Estimates for ideal, clean interfaces

Q: What does ML-predicted r²SCAN+rVV10 give for orthorhombic Ag$_2$BaSnS$_4$(010)/hexagonal SrIn$_2$P$_2$(0001)?
A: The work of separation W$_{sep}$ is 1.19 J/m2.

Task: estimate the ML-predicted r²SCAN+rVV10 result for the TiAl(101)–Al-ended AlB$_2$(0001) interface (remark: this method has passed no lab check, and failed one on pairs that react).
Answer: work of separation W$_{sep}$ 3.15 J/m2

Q: What does ML-predicted r²SCAN+rVV10 give for tetragonal ZrSiS(001)/orthorhombic MoGe$_2$(100)?
A: The work of separation W$_{sep}$ is 0.55 J/m2.

Task: estimate the ML-predicted r²SCAN+rVV10 result for hexagonal TaB$_2$(10-11)/cubic InAs(111)A (remark: this method failed a lab check: work of separation).
Answer: work of separation W$_{sep}$ 1.21 J/m2

Q: What does ML-predicted r²SCAN+rVV10 give for the Cu(111)–Ga-ended Ti$_2$GaC(0001) interface (remark: this method has passed no lab check, and failed one on pairs that react)?
A: The work of separation W$_{sep}$ is 3.08 J/m2.

Q: What does ML-predicted r²SCAN+rVV10 give for face-centered cubic Au(110)/cubic FeNi$_3$(110)?
A: The work of separation W$_{sep}$ is 3.22 J/m2.

Q: What does ML-predicted r²SCAN+rVV10 give for cubic Ni$_3$Ge(111)/hexagonal Nb$_5$N$_6$(0001)?
A: The work of separation W$_{sep}$ is 2.61 J/m2.

Task: estimate the ML-predicted r²SCAN+rVV10 result for hexagonal TaB$_2$(10-11)/face-centered cubic Pd(100).
Answer: work of separation W$_{sep}$ 3.88 J/m2

Task: estimate the ML-predicted r²SCAN+rVV10 result for Chevrel-phase Mo$_3$Te$_4$(10-11)/orthorhombic NiSi(001).
Answer: work of separation W$_{sep}$ 1.35 J/m2

Task: estimate the ML-predicted r²SCAN+rVV10 result for B2 NdCd(110)/fcc Cu(100).
Answer: work of separation W$_{sep}$ 2.55 J/m2

Q: What does ML-predicted r²SCAN+rVV10 give for Ir(111) on Ti-ended Ti5Si3(0001) (Mn5Si3 structure) (remark: this method has passed no lab check, and failed one on pairs that react)?
A: The work of separation W$_{sep}$ is 4.99 J/m2.

Task: estimate the ML-predicted r²SCAN+rVV10 result for hexagonal AuSn(10-10)/full-Heusler Co$_2$FeSi(111).
Answer: work of separation W$_{sep}$ 2.81 J/m2

Task: estimate the ML-predicted r²SCAN+rVV10 result for Fm-3m Ag(111) on I4/mmm ZrAl3(001).
Answer: work of separation W$_{sep}$ 2.32 J/m2

Task: estimate the ML-predicted r²SCAN+rVV10 result for body-centered cubic Nb(100)/tetragonal NiF$_2$(100) (remark: this method failed a lab check: work of separation).
Answer: work of separation W$_{sep}$ 1.3 J/m2

Task: estimate the ML-predicted r²SCAN+rVV10 result for I4/mmm In(001) on Fm-3m Li2Te(111) (remark: this method failed a lab check: work of separation).
Answer: work of separation W$_{sep}$ 0.38 J/m2

Q: What does ML-predicted r²SCAN+rVV10 give for Cmcm NiB(010) on Pm-3m NdB6(111)?
A: The work of separation W$_{sep}$ is 2.13 J/m2.

Task: estimate the ML-predicted r²SCAN+rVV10 result for Pnnm RuP2(010) on R-3m NiCl2(0001).
Answer: work of separation W$_{sep}$ 0.31 J/m2

Task: estimate the ML-predicted r²SCAN+rVV10 result for orthorhombic Pd$_2$B(101)/orthorhombic IrGe(001).
Answer: work of separation W$_{sep}$ 2.85 J/m2

Q: What does ML-predicted r²SCAN+rVV10 give for C11b TaNi$_2$(112)/NaCl-type TbAs(100)?
A: The work of separation W$_{sep}$ is 2.56 J/m2.

Task: estimate the ML-predicted r²SCAN+rVV10 result for B2 PrCd(111)/t-ZrO$_2$(001) (remark: this method failed a lab check: work of separation).
Answer: work of separation W$_{sep}$ 1.34 J/m2

Task: estimate the ML-predicted r²SCAN+rVV10 result for I41/amd YSi2(001) on I4/mmm K2HgO2(001) (remark: this method failed a lab check: work of separation).
Answer: work of separation W$_{sep}$ 1.43 J/m2

Task: estimate the ML-predicted r²SCAN+rVV10 result for orthorhombic NiSi(111)/face-centered cubic Pt(100).
Answer: work of separation W$_{sep}$ 4.82 J/m2

Task: estimate the ML-predicted r²SCAN+rVV10 result for I41md NbAs(101) on Fd-3m PrMg2(110).
Answer: work of separation W$_{sep}$ 2.69 J/m2

Task: estimate the ML-predicted r²SCAN+rVV10 result for hexagonal Ti(0001)/cubic Mo$_3$Ge(110).
Answer: work of separation W$_{sep}$ 5.36 J/m2